Estimates from a network trained on simulations (not simulated directly).

Calculations on BaBi6O4(AsO4)4 in P-1 with ML-r²SCAN yield an electron DOS effective mass of 2.25 m_0.
Calculations on Rb2KHg2Cl7 in Cc with ML-r²SCAN yield an electron DOS effective mass of 0.50 m_0.
With ML-r2SCAN+U, we obtain for monoclinic CuZnMgF6 in C2/c, #15 an electron DOS effective mass of 17.3 m_0.
Calculations on tetragonal EuSm2PdO5 in P4/mbm, #127 with ML-r²SCAN yield an electron DOS effective mass of 11.6 m_0.
Calculations on rhombohedral Sr3ErRhO6 in R-3c, #167 with ML-r²SCAN yield an electron DOS effective mass of 12.1 m_0.
With ML-r2SCAN+U, we obtain for monoclinic PbCo(AsO4)2 in C2/m, #12 an electron DOS effective mass of 2.18 m_0.
With ML-r²SCAN, we obtain for rhombohedral Cs2InNp3O12 in R-3m, #166 an electron DOS effective mass of 18.3 m_0.
Calculations on Ba4SnN4 in P-1 with ML-r²SCAN yield an electron DOS effective mass of 0.52 m_0.
Calculations on hexagonal Al5Br2O5F3 in P-62m, #189 with ML-r²SCAN yield an electron DOS effective mass of 0.48 m_0.
Calculations on monoclinic ZnSiAgHg4BSe9 in C2/m, #12 with ML-r2SCAN+rVV10 yield an electron DOS effective mass of 0.132 m_0.
Calculations on orthorhombic SrHoFe2O5 in Pmma, #51 with ML-r2SCAN+U yield an electron DOS effective mass of 1.40 m_0.
Calculations on RaGdSi4AgSe9 in P63/mcm with ML-r2SCAN+rVV10 yield an electron DOS effective mass of 2.7 m_0.